None of the values below was calculated or measured; each is a machine-learned estimate of what the named method would yield. Some random noise has been added.

We consider indium substituting for Si at the interface between Yb and Si(110) (remark: an idealized interface), for which the ML-r²SCAN dopant segregation energy (positive if the dopant prefers the semiconductor interior to every interface site) is -1.3 eV.
For GaN(11-20) (wurtzite type) covered first with fluorine at a coverage of 1.57 ML and then with Sb(0001) (remark: this method failed its lab check), the relaxed work of separation (impurity left on the energetically preferred surface) expected from ML-r²SCAN+rVV10 is about 0.99 J m-2.
Checked the ML-r²SCAN+rVV10 relaxed interfacial work of separation for Cu(001) on Mo2N(001) (anti-anatase type) with 12.2 chlorine atoms per square nanometre trapped beneath the film (remark: this method has passed no lab check, and failed one on pairs that react) and got 2.1 J m-2.
For Sb(0001) deposited over sulfur at a coverage of 0.83 ML on Mo-ended Mo3Si(001) (A15 type) (remark: not checked against measurements), we find the ML-r²SCAN separation energy per unit area (after relaxation, impurity kept on the side that minimizes the energy) to be 0.1 J m-2.
For the dopant-decorated vacancy Be3CV in germanium (Ge) (remark: all defects neutral), the total cluster binding energy expected from ML-HSE is about 1.6 eV.
For Nb on In's site next to interstitial Nb in CuAu-I ordered InGaAs2 (P-4m2, an ordered alloy), ML-HSE gives the complex binding energy (energy released on pairing) for neutral defects as about 1.4 eV.
Within ML-HSE, the binding energy (isolated defects minus complex) for neutral defects for a Mo interstitial defect complexed with a substitutional N atom in α-germanium comes to 3.15 eV.
The entry for the V_{Si}-Be_{Si} complex in Si records the ML-HSE binding energy Eb (neutral defects, energy released on pairing) as 1.59 eV.
Going by ML-HSE, the binding energy for neutral pair from neutral constituents (energy cost of separating the pair) for Sr on Ca's site next to W on Ca's site in CaF2 (Fm-3m) should be about 1.22 eV.
When W(110) on AlF3(01-12) (rhombohedral trifluoride type) with oxygen at a dose of 2.8e14 cm^-2 trapped beneath the film (remark: not checked against measurements) is treated with ML-r²SCAN, the relaxed adhesion energy (work per area to split the interface, minimized over which surface keeps the impurity) is about 0.4 J m-2.
The predicted binding energy of the complex for neutral pair from neutral constituents (positive means attraction) for F on O's site next to Ti on Al's site in theta-Al2O3 (C2/m), using ML-HSE, is about 0.9 eV.
